Values estimated by a neural network for possibly hypothetical materials (not first-principles results):

formula & space group & case & functional & remark & (0/−) charge transition level above the VBM [eV] \\
\hline
cesium triiodide (CsI$_{3}$) & Pnma, orthorhombic & Te$_{\mathrm{I}}$ defect & ML-r2SCAN+rVV10 with HSE06 band edges & further charges may be stable & 1.34 \\
LiCuAl$_{2}$Te$_{4}$ & I-4, tetragonal & V$_{\mathrm{Cu}}$ defect & ML-DD-RSH-CAM & further charges may be stable & 0.21 \\
Ba$_{3}$Al$_{2}$P$_{4}$ & C2/c, monoclinic & Ni$_{\mathrm{Al}}$ defect & ML-r2SCAN with HSE06 band edges & further charges may be stable & 0.66 \\
ordered Ba$_{0.5}$Ca$_{0.5}$S & P4/mmm, tetragonal & Br$_{\mathrm{S}}$ defect & ML-hybrid DFT (HSE06) & further charges may be stable & 3.44 \\
ordered Zn$_{0.75}$Hg$_{0.25}$Te & P-43m, cubic & Te$_{\mathrm{Zn}}$ defect & ML-r2SCAN+rVV10 with HSE06 band edges & further charges may be stable & 1.19 \\
ordered Sc$_{0.125}$Al$_{0.875}$N & Cm, monoclinic & Al$_{\mathrm{N}}$ defect & ML-r2SCAN with HSE06 band edges & further charges may be stable & 4.11 \\
LaNbO4 & C2/c & interstitial H & ML-DD-RSH-CAM & further charges may be stable & 5.15 \\
aluminum thiophosphate (AlPS$_{4}$) & P-42c, tetragonal & Mg$_{\mathrm{S}}$ defect & ML-r2SCAN+rVV10 with HSE06 band edges & further charges may be stable & 2.81 \\
ordered Cs$_{0.5}$Li$_{0.5}$CeS$_{2}$ & Cmcm, orthorhombic & V$_{\mathrm{Cs}}$ defect & ML-r2SCAN+rVV10 with HSE06 band edges & further charges may be stable & 0.84 \\
scandia (Sc$_{2}$O$_{3}$) & C2/m, monoclinic & Mg$_{\mathrm{Sc}}$ defect & ML-r2SCAN with HSE06 band edges & further charges may be stable & 0.74 \\
Sr(N$_{3}$)F & P2$_{1}$/m, monoclinic & Li$_{\mathrm{Sr}}$ defect & ML-r2SCAN with HSE06 band edges & further charges may be stable & 1.58 \\
MgTa$_{2}$N$_{4}$ & Cm, monoclinic & V$_{\mathrm{Mg}}$ defect & ML-hybrid DFT (HSE06) & further charges may be stable & 0.44 \\
ordered Mg$_{0.5}$Hg$_{0.5}$Se & P3m1, trigonal & Li$_{\mathrm{Mg}}$ defect & ML-DD-RSH-CAM & further charges may be stable & 0.15 \\
ordered AlSb$_{0.75}$As$_{0.25}$ & P-43m, cubic & Sb$_{\mathrm{i}}$ defect & ML-r2SCAN+rVV10 with HSE06 band edges & further charges may be stable & 0.96 \\
Mg$_{2}$ZnSeTe$_{2}$ & Cmc2$_{1}$, orthorhombic & V$_{\mathrm{Zn}}$ defect & ML-DD-RSH-CAM & further charges may be stable & 1.17 \\
Ba$_{2}$(BO$_{3}$)Cl & P-3m1, trigonal & Cl$_{\mathrm{B}}$ defect & ML-hybrid DFT (HSE06) & further charges may be stable & 2.81 \\